ML-DFT-r2SCAN gives ScCo<sub>2</sub> deposited on SiGe(100) an interface energy E<sub>int</sub> of 0.22 J/m^2.
ML-r2SCAN+rVV10 predicts that CsCu<sub>3</sub>TiSe<sub>4</sub> (P2<sub>1</sub>/m, No. 11) has a κ<sub>L</sub> (avg., isotopically pure, 300 K, r2SCAN-BTE) of 0.75 W/m-K.
ML-r2SCAN+rVV10 predicts that the Y<sub>4</sub>PSe<sub>3</sub>(100) surface (Cmmm, No. 65) has an E<sub>vac</sub> − E<sub>F</sub> of 2.63 eV.
ML-DFT-r2SCAN predicts that CaAl<sub>2</sub>Te<sub>4</sub> (Pmc2<sub>1</sub>, No. 26) has an ε<sub>elec</sub> from r2SCAN of 6.63.
ML-DFT-r2SCAN gives Ac<sub>2</sub>ZrO<sub>5</sub> (C2/c, No. 15) a conduction-band effective mass of 0.75 mₑ.
ML-r2SCAN+rVV10 gives Rb<sub>7</sub>Y<sub>8</sub>TlSe<sub>16</sub> (P2<sub>1</sub>/c, No. 14) (at a temperature of 300 K) a monoisotopic lattice thermal conductivity of 1.18 W/m-K.
ML-r2SCAN+rVV10 gives 2L-VIrTe<sub>4</sub> (remark: this method failed a lab check) an interfacial work of separation of 0.413 J/m^2.
ML-DFT-r2SCAN gives amorphous As76Al24 oxide (remark: a learned potential made the glass) a formation energy E<sub>f</sub> of -2.15 eV/atom.
ML-r2SCAN+U predicts that the (20-1) surface of NaFeP2O7 (C2) has an IP of 7.04 eV.
ML-r2SCAN with hybrid band edges predicts that Hf<sub>0.9</sub>Mg<sub>0.1</sub>O<sub>1.9</sub> on top of silicon (remark: a learned potential made the glass; this method failed a lab check) has a CBO (Hf<sub>0.9</sub>Mg<sub>0.1</sub>O<sub>1.9</sub> relative to Si) of 1.58 eV.
ML-DFT-r2SCAN gives VP4 on InAlAs2(001) an interface energy E<sub>int</sub> of 1.05 J/m^2.
ML-DFT-r2SCAN gives the Y<sub>3</sub>IrO<sub>6</sub>(01-12) surface (R-3, No. 148) an E<sub>surf</sub> of 1.32 J/m^2.